According to ML-r2SCAN+rVV10, non-crystalline Hf20.8W9.4O69.8 (remark: a learned potential made the glass) has a mass density (ρ) of 7.9 g/cm3. At the ML-r2SCAN+rVV10 level, non-crystalline Ta22.6In5.6La2.8O69 (remark: a learned potential made the glass) shows a mass density (ρ) of 7.5 g/cm3. According to ML-r2SCAN+rVV10, amorphous Co62Ta25Si13 oxide (remark: a learned potential made the glass) has a mass density (ρ) of 5.9 g/cm3. According to ML-r2SCAN+rVV10, amorphous Sb35Ge13Se20S32 (remark: a learned potential made the glass) has a mass density (ρ) of 4.5 g/cm3. At the ML-r2SCAN+rVV10 level, non-crystalline HgTe3 (remark: a learned potential made the glass) shows a mass density (ρ) of 6.5 g/cm3. At the ML-r2SCAN+rVV10 level, non-crystalline In28.8Zn7.3Si4.5O59.4 (remark: a learned potential made the glass) shows a mass density (ρ) of 6.2 g/cm3. At the ML-DFT (r2SCAN) level, a-AlGeP (atomic ratio Al:Ge:P = 61:21:18) (remark: a learned potential made the glass) shows a mass density (ρ) of 3.7 g/cm3. At the ML-r2SCAN+rVV10 level, amorphous Sn38Nb35W27 oxide (remark: a learned potential made the glass) shows a mass density (ρ) of 5.4 g/cm3. According to ML-DFT (r2SCAN), a-FeNiB (atomic ratio Fe:Ni:B = 83:8:9) (remark: a learned potential made the glass) has a mass density (ρ) of 7.6 g/cm3. At the ML-DFT (r2SCAN) level, amorphous Zr66P26W4Cu4 (remark: a learned potential made the glass) shows a mass density (ρ) of 6.6 g/cm3. At the ML-r2SCAN+rVV10 level, non-crystalline Zn30.4In10.6Ga5.1O53.9 (remark: a learned potential made the glass) shows a mass density (ρ) of 5.9 g/cm3. At the ML-r2SCAN+rVV10 level, amorphous Y37Cu30La23Sr10 oxynitride with 55% N (remark: a learned potential made the glass) shows a mass density (ρ) of 5.4 g/cm3. At the ML-r2SCAN+rVV10 level, non-crystalline Ba14.3Sc13.5Ta10.8O61.5 (remark: a learned potential made the glass) shows a mass density (ρ) of 5.8 g/cm3. At the ML-r2SCAN+rVV10 level, non-crystalline GaGeSeS (atomic ratio Ga:Ge:Se:S = 8:28:25:39) (remark: a learned potential made the glass) shows a mass density (ρ) of 3.6 g/cm3. According to ML-r2SCAN+rVV10, amorphous Se61Ga31P8 oxide (remark: a learned potential made the glass) has a mass density (ρ) of 4.1 g/cm3. According to ML-DFT (r2SCAN), a-FeCoWB (atomic ratio Fe:Co:W:B = 46:26:6:22) (remark: a learned potential made the glass) has a mass density (ρ) of 8.7 g/cm3.